These calculated values have been blurred a little, so none is exact

[approximate HSE] monoclinic HfO2 [P21/c], Ba on Hf's site next to Zr on Hf's site (remark: the host may rearrange around Ba_Hf–Zr_Hf(+1); a lower state of Ba_Hf–Zr_Hf(+1) may be missing; the host may rearrange around Ba_Hf–Zr_Hf(0)): transition level above valence band (+1/0) = 0.11 eV